Surrogate-model predictions

With ML-predicted HSE06, we obtain for Ga on As's site next to Ta on Ga's site in zinc-blende GaAs (F-43m) an E_bind for n-type limit, EF = Ec (> 0 is attractive) of 0.77 eV.
Calculations on N on O's site next to interstitial vanadium (V, which isn't a vacancy) in α-Al2O3 (R-3c) with surrogate HSE06 (remark: shallow levels aren't counted) yield an E(+/0) - E_VBM of 5.01 eV.
Calculations on W on Sn's site next to interstitial Be in rutile SnO2 (P42/mnm) with ML-predicted HSE06 yield an E_bind for neutral defects (> 0 is attractive) of 0.5 eV.
With surrogate HSE06, we obtain for a boron atom occupying a hafnium lattice site paired with the copper interstitial in m-HfO2 (remark: shallow levels aren't counted) an E(−/2−) - E_VBM of 4.8 eV.